Predictions of a model fitted to DFT for real and hypothetical materials (not calculations)

ML-r2SCAN+rVV10 predicts that CsRbTlAlS4 in C2/c, no. 15 has a mean electron effective mass of 0.65 electron masses. ML-r²SCAN gives the Sc-Fe-Cu compound Sc6FeCu2 in Immm, no. 71 a formation energy of -0.09 eV per atom. ML-r2SCAN+U predicts that Ni2WO6 in P312 has a mean electron effective mass of 2.15 electron masses. ML-r²SCAN predicts that sodium copper chromium fluoride (NaCuCrF6) in Cc, no. 9 (at 300 kelvin) has an isotopically pure lattice thermal conductivity of 1.70 W/(m K). ML-r²SCAN predicts that potassium tantalum selenide (K3TaSe4) in Pmn2_1, no. 31 (remark: without LO-TO splitting) has a highest zone-center phonon frequency of 292 cm⁻¹. ML-r²SCAN predicts that a (11-20)-oriented Cl2Sc2Co15 surface in R-3m, no. 166 has a surface energy of 1.71 J/m². ML-r²SCAN predicts that a (104)-oriented barium titanium oxide surface in P4mm, no. 99 (from the bulk band edges) has an ionization potential of 5.95 eV. ML-r²SCAN predicts that the Mg-Pt-Ga compound Mg2PtGa3 in Cmcm, no. 63 has a predicted band gap of 0.00 eV. ML-r2SCAN+rVV10 with HSE06 band edges gives the BaO-terminated BaSnO3(001)–Fe(110) interface an electron barrier of -0.62 eV. ML-r²SCAN predicts that Ba5Ti4FeSi4N3 in P4/mmm has a predicted band gap of 0.00 eV. ML-r2SCAN with HSE06 band edges predicts that TaRu on CdSe(000-1) (remark: this method failed a lab check) has an electron barrier of 0.14 eV. ML-TASK gives neodymium aluminum chromium selenide (Nd2AlCrSe6) in C2/m, no. 12 (remark: 4f levels left out) a predicted band gap of 1.09 eV.